Estimates for ideal, clean interfaces

According to ML-predicted r²SCAN+rVV10, ScSe(100) on TiSi(110) has a work of interfacial separation of 1.36 J/m2.

According to ML-predicted r²SCAN+rVV10, P4/mmm FePt(100) on P-3m1 SrMg2As2(10-11) (remark: this method failed a lab check: work of separation) has a work of interfacial separation of 1.6 J/m2.

At the ML-predicted r²SCAN+rVV10 level, TlBiTe₂(10-14) on ZrSiO₄(110) shows a work of interfacial separation of 0.37 J/m2.

At the ML-predicted r²SCAN+rVV10 level, P-62m CaAgP(10-10) on R-3m KDyS2(0001) shows a work of interfacial separation of 1.14 J/m2.

According to ML-predicted r²SCAN+rVV10, CaZn₂P₂(0001) on Ta₃N₅(001) has a work of interfacial separation of 1.41 J/m2.

At the ML-predicted r²SCAN+rVV10 level, P41212 Ti5Si4(101) on I4/mmm Ba2ZrS4(001) (remark: this method failed a lab check: work of separation) shows a work of interfacial separation of 1.22 J/m2.

According to ML-predicted r²SCAN+rVV10, NbSe₂(0001) on SrMg₂N₂(10-11) (remark: this method failed a lab check: work of separation) has a work of interfacial separation of 0.83 J/m2.

At the ML-predicted r²SCAN+rVV10 level, RbHoS₂(0001) on Ge₂As₂Te₅(0001) shows a work of interfacial separation of 0.29 J/m2.

According to ML-predicted r²SCAN+rVV10, V₃B₄(110) on Ca₄As₂O(001) (remark: this method failed a lab check: work of separation) has a work of interfacial separation of 1.36 J/m2.

According to ML-predicted r²SCAN+rVV10, the Ta-terminated Ta₂B(001)/Os(0001) interface (remark: this method has passed no lab check, and failed one on pairs that react) has a work of separation (WoS) of 6.03 J/m2.

According to ML-predicted r²SCAN+rVV10, LaPd₃(100) on Ir(110) has a work of interfacial separation of 4.11 J/m2.

According to ML-predicted r²SCAN+rVV10, TiAl(101) on TaC(110) (rock salt structure) (remark: this method has passed no lab check, and failed one on pairs that react) has a work of separation (WoS) of 4.37 J/m2.

At the ML-predicted r²SCAN+rVV10 level, Ia-3 Y2O3(110) on P21/c Sr2B2O5(001) shows a work of interfacial separation of 2.01 J/m2.

At the ML-predicted r²SCAN+rVV10 level, YPt₃(100) on SrTiO₃(100) (remark: this method failed a lab check: work of separation) shows a work of interfacial separation of 2.81 J/m2.

At the ML-predicted r²SCAN+rVV10 level, GaGeTe(0001) on Hf₂N₂S(0001) shows a work of interfacial separation of 0.31 J/m2.

At the ML-predicted r²SCAN+rVV10 level, Zr₅Si₃(10-10) on B₁₃C₂(01-12) shows a work of interfacial separation of 4.55 J/m2.

At the ML-predicted r²SCAN+rVV10 level, Nb(100) on PdSi(101) shows a work of interfacial separation of 4.05 J/m2.

At the ML-predicted r²SCAN+rVV10 level, CoAl(100) on PtCoO₂(11-20) shows a work of interfacial separation of 3.61 J/m2.

At the ML-predicted r²SCAN+rVV10 level, PtAl(111) on GaS(0001) (remark: this method failed a lab check: work of separation) shows a work of interfacial separation of 0.93 J/m2.

At the ML-predicted r²SCAN+rVV10 level, ScS(100) on ZrH₂(101) shows a work of interfacial separation of 0.94 J/m2.

At the ML-predicted r²SCAN+rVV10 level, Pm-3m LaSn3(111) on Fm-3m Mg2Ge(111) (remark: this method failed a lab check: work of separation) shows a work of interfacial separation of 0.89 J/m2.

At the ML-predicted r²SCAN+rVV10 level, Cu(110) on Sr₂NBr(10-14) (remark: this method failed a lab check: work of separation) shows a work of interfacial separation of 1.19 J/m2.

At the ML-predicted r²SCAN+rVV10 level, P4/mmm FePt(001) on Pnnm CrB4(100) shows a work of interfacial separation of 6.54 J/m2.

According to ML-predicted r²SCAN+rVV10, Mo(110) on Mg₂Si(111) (remark: this method failed a lab check: work of separation) has a work of interfacial separation of 2.31 J/m2.